InCaN (P2_1/m) was studied in ML-HSE06, where its estimated band gap equals 0.00 eV.

Within ML-HSE06, CoNpF6 (R-3m) is found to have an estimated band gap of 3.71 eV.

Nb2PtSe6 (C2/m) was studied in ML-HSE06, where its estimated band gap equals 0.00 eV.

NaYO2 (Pnma) was studied in ML-HSE06, where its estimated band gap equals 5.51 eV.